Estimated by a model fitted to DFT

ML-estimated r²SCAN+rVV10 predicts that the P6/mmm MgB2 (10-11)/Fm-3m Mg2Si (111) interface (remark: this method failed a lab check: work of separation) has a work of separation of 1.07 J/m².
ML-estimated r²SCAN+rVV10 gives the CuPd (110)/SrO-terminated SrTiO3 (001) interface (remark: this method failed a lab check: a work of adhesion's change between two substrates) a work of separation of 1.04 J/m².